Estimates from a network trained on simulations for possibly hypothetical materials.

Formula	Theory	Remark	Refractive index at 633 nm
amorphous Hf48Mg27Fe25 oxide	ML-r²SCAN with HSE06's shift	a learned potential made the glass; this method failed a lab check	2.013
amorphous Al79Sr21 oxynitride with 32% N	ML-r²SCAN with HSE06's shift	a learned potential made the glass; this method failed a lab check	1.824
glassy indium phosphorus gallium oxide (In$_{0.43}$P$_{0.34}$Ga$_{0.23}$O$_{1.84}$)	ML-r²SCAN with HSE06's shift	a learned potential made the glass; this method failed a lab check	1.804
glassy zinc tungsten tellurium oxide (Zn$_{0.9}$W$_{0.06}$Te$_{0.04}$O$_{1.16}$)	ML-r²SCAN with HSE06's shift	a learned potential made the glass; this method failed a lab check	2.068
glassy yttrium hafnium zirconium oxide (Y$_{0.89}$Hf$_{0.07}$Zr$_{0.04}$O$_{1.555}$)	ML-r²SCAN with HSE06's shift	a learned potential made the glass; this method failed a lab check	2.000
glassy hafnium aluminum silicon oxide (Hf$_{0.61}$Al$_{0.33}$Si$_{0.06}$O$_{1.835}$)	ML-r²SCAN with HSE06's shift	a learned potential made the glass; this method failed a lab check	1.948
glassy ZrLaON (31.9 at.% Zr, 2.4 at.% La, 62.4 at.% O and 3.3 at.% N)	ML-r²SCAN with HSE06's shift	a learned potential made the glass; this method failed a lab check	2.229
glassy aluminum potassium zirconium oxide (Al$_{0.43}$K$_{0.3}$Zr$_{0.27}$O$_{1.335}$)	ML-r²SCAN with HSE06's shift	a learned potential made the glass; this method failed a lab check	1.733
amorphous Hf63B37 oxynitride with 39% N	ML-r²SCAN with HSE06's shift	a learned potential made the glass; this method failed a lab check	2.193
amorphous Ag47Ga27Al17Si9 oxide	ML-r²SCAN with HSE06's shift	a learned potential made the glass; this method failed a lab check	1.967
glassy indium germanium tungsten oxide (In$_{0.57}$Ge$_{0.29}$W$_{0.14}$O$_{1.855}$)	ML-r²SCAN with HSE06's shift	a learned potential made the glass; this method failed a lab check	1.982
glassy indium hafnium zinc oxide (In$_{0.65}$Hf$_{0.21}$Zn$_{0.14}$O$_{1.535}$)	ML-r²SCAN with HSE06's shift	a learned potential made the glass; this method failed a lab check	2.092
melt-quenched amorphous K18.9Hf12.6Ba10.2Zn6.8O51.6	ML-r²SCAN with HSE06's shift	a learned potential made the glass; this method failed a lab check	1.843
amorphous Hf58La18Al16Se8 oxide	ML-r²SCAN with HSE06's shift	a learned potential made the glass; this method failed a lab check	2.015
amorphous P48Bi44Mg8 oxynitride with 26% N	ML-r²SCAN with HSE06's shift	a learned potential made the glass; this method failed a lab check	2.092
amorphous P51Al49 oxide	ML-r²SCAN with HSE06's shift	a learned potential made the glass; this method failed a lab check	1.522
glassy Si-H-Zr (31 at.% H and 27 at.% Zr, balance Si, 2.355 g/cc)	ML-r²SCAN with HSE06's shift	a learned potential made the glass; this method failed a lab check	3.15
amorphous Zr50Mo50 oxide	ML-r²SCAN with HSE06's shift	a learned potential made the glass; this method failed a lab check	2.043
glassy Hf/Si-doped TiO$_2$ (16 cation % Hf and 5 cation % Si)	ML-r²SCAN with HSE06's shift	a learned potential made the glass; this method failed a lab check	2.322
glassy titanium bismuth oxide (Ti$_{0.77}$Bi$_{0.23}$O$_{1.885}$)	ML-r²SCAN with HSE06's shift	a learned potential made the glass; this method failed a lab check	2.451
amorphous Ta67Ba33 oxide	ML-r²SCAN with HSE06's shift	a learned potential made the glass; this method failed a lab check	1.947
amorphous Si37C33H23O7 at 2.116 g/cm³	ML-r²SCAN with HSE06's shift	a learned potential made the glass; this method failed a lab check	2.164
amorphous Al54Si24B22 oxide	ML-r²SCAN with HSE06's shift	a learned potential made the glass; this method failed a lab check	1.572
amorphous Zn53Sn36Ni11 oxide	ML-r²SCAN with HSE06's shift	a learned potential made the glass; this method failed a lab check	2.073
amorphous Si66Nb34 oxide	ML-r²SCAN with HSE06's shift	a learned potential made the glass; this method failed a lab check	1.676
glassy SiAlLaON (23.7 at.% Si, 7.6 at.% Al, 6.9 at.% La, 46.9 at.% O and 14.8 at.% N)	ML-r²SCAN with HSE06's shift	a learned potential made the glass; this method failed a lab check	1.770
glassy ZrLaON (26.8 at.% Zr, 8.5 at.% La, 61.5 at.% O and 3.2 at.% N)	ML-r²SCAN with HSE06's shift	a learned potential made the glass; this method failed a lab check	2.189
glassy Y-Al-La-O (cation ratio Y:Al:La = 50:44:6)	ML-r²SCAN with HSE06's shift	a learned potential made the glass; this method failed a lab check	1.865
amorphous Ti60Ni29Hf11 oxide	ML-r²SCAN with HSE06's shift	a learned potential made the glass; this method failed a lab check	2.284
glassy Al-Bi-O (cation ratio Al:Bi = 59:41)	ML-r²SCAN with HSE06's shift	a learned potential made the glass; this method failed a lab check	2.057
amorphous Hf66Si18Sr16 oxynitride with 17% N	ML-r²SCAN with HSE06's shift	a learned potential made the glass; this method failed a lab check	2.029
glassy tellurium aluminum titanium oxide (Te$_{0.53}$Al$_{0.31}$Ti$_{0.16}$O$_{1.845}$)	ML-r²SCAN with HSE06's shift	a learned potential made the glass; this method failed a lab check	2.030